Surrogate-model predictions

polar orthorhombic HfO2 (space group Pca21), substitutional Sn on the Hf site and the Ti-on-Hf substitution side by side; ML-predicted HSE06; fixed-charge binding energy (q = -1) 0.08 eV
SiC (space group P63mc), Ca in interstitial configuration [+2], 4H; estimated r2SCAN; rate-limiting migration barrier 2.44 eV